Surrogate-model predictions

## hexagonal Tb(0001)/ε-GaSe(0001) interface
estimated r2SCAN+rVV10 results
remark: this method failed a lab check: work of separation
ideal work of separation (W_sep): 1.7 J/m^2

## cubic LaP(100)/orthorhombic SiSe2(010) interface
estimated r2SCAN+rVV10 results
ideal work of separation (W_sep): 0.4 J/m^2

## tetragonal Ba3SiO5(110)/pyrochlore La2Sn2O7(100) interface
estimated r2SCAN+rVV10 results
ideal work of separation (W_sep): 2.2 J/m^2

## body-centered cubic V(100)/cubic PbS(100) interface
estimated r2SCAN+rVV10 results
remark: this method failed a lab check: work of separation
ideal work of separation (W_sep): 3.4 J/m^2